# Machine-learning estimates for possibly hypothetical materials

[ML-r²SCAN] MgNiGe2O6 (R3): mean phonon frequency = 416 cm-1
[ML-r2SCAN+rVV10] La2Zr2O5Te2 (P1): mean phonon frequency = 257 cm-1
[ML-r2SCAN+U] MgSb2O4 (P42/m): mean phonon frequency = 338 cm-1
[ML-r2SCAN+rVV10] Rb7Hf7Cu7P4S31 (Cmcm): mean phonon frequency = 210 cm-1
[ML-r2SCAN+U] CuB2O4 (Pbam): mean phonon frequency = 610 cm-1
[ML-r2SCAN+U] Ca4CoTaO8 (Cmmm): mean phonon frequency = 345 cm-1
[ML-r2SCAN+rVV10] MnPt3S8 (R-3m): mean phonon frequency = 247 cm-1
[ML-r²SCAN] Ge3Pt2Se5S15 (P1): mean phonon frequency = 221 cm-1
[ML-r2SCAN+rVV10] BaMgSnSb2 (Cmc21): mean phonon frequency = 113 cm-1
[ML-r²SCAN] Zr(N3)2 (P21/m): mean phonon frequency = 575 cm-1
[ML-r2SCAN+rVV10] KFeSeS (Pnna): mean phonon frequency = 167 cm-1
[ML-r2SCAN+U] Sn2HoMoO6 (P21/c): mean phonon frequency = 301 cm-1
[ML-r2SCAN+U] strontium manganese pyrophosphate (SrMnP2O7) (P21/c): mean phonon frequency = 468 cm-1
[ML-r2SCAN+rVV10] Zn7Ga2Sn7As8P8 (Cc): mean phonon frequency = 191 cm-1
[ML-r²SCAN] LaRu2Al2C (P4/mmm): mean phonon frequency = 258 cm-1
[ML-r²SCAN] AuMnCrS4 (Imma): mean phonon frequency = 225 cm-1